Machine-learned estimates follow: all values approximate what the named method would give, and none is a calculation or measurement. Some random noise has been added.

Note on the Pd_i–S_O pair in wurtzite zinc monoxide (P63mc, #186): Eb (neutral defects, energy released on pairing) with ML-predicted HSE06 hybrid DFT is -0.01 eV.
Going by ML-predicted HSE06 hybrid DFT, the binding energy (positive = bound) for neutral pair from neutral constituents for Hf on Ti's site next to N on O's site in rutile TiO2 (P42/mnm) should be -0.2 eV.
For Ca on W's site next to Ru on W's site in 2H-WSe2 (P63/mmc), ML-predicted HSE06 hybrid DFT gives the Eb (neutral defects, > 0 is attractive) as 1.0 eV.
We report the ML-predicted HSE06 hybrid DFT binding energy (neutral pair from neutral constituents, positive if bound) for Zr on Ti's site next to interstitial Mo in anatase TiO2 (I41/amd) as 0.68 eV.
Modelling vanadium incorporated on the Al sublattice next to Au in an interstitial position in θ-alumina (#12) with ML-predicted HSE06 hybrid DFT, one finds that the binding energy (positive if they attract) (between neutral defects) is 3.19 eV.
With ML-predicted HSE06 hybrid DFT, the binding energy (positive if they attract) (between neutral defects) for the ruthenium-vacancy pair (RuN–VSi) in sinoite (disilicon dinitride oxide) is 6.7 eV.
We report the ML-predicted HSE06 hybrid DFT complex binding energy for neutral defects (positive = bound) for Fe_{i}–Nb_{i} in zincblende ZnS (#216) as about 2.63 eV.
Within ML-predicted HSE06 hybrid DFT, the binding energy (positive if they attract) (between neutral defects) for Sb on O's site next to interstitial H in Cu2O (Pn-3m) comes to 1.3 eV.
Density functional theory with ML-predicted HSE06 hybrid DFT puts the Eb for neutral pair from neutral constituents (isolated defects minus complex) for the Al-C pair (Al_{Ga}–Cᵢ) in zinc-blende gallium phosphide at 0.9 eV.
Within the ML-predicted HSE06 hybrid DFT approximation, the association energy (positive = bound) for neutral defects for the niobium–sodium complex (Nb_Al–Na_Al) in zinc-blende AlAs (F-43m) takes the value 2.4 eV.
The value we adopt for the ML-predicted HSE06 hybrid DFT binding energy (positive if they attract) (between neutral defects) of the complex formed by an interstitial Ag atom and an interstitial Na atom (Ag(i)–Na(i)) in 2H-WSe2 is 0.85 eV.
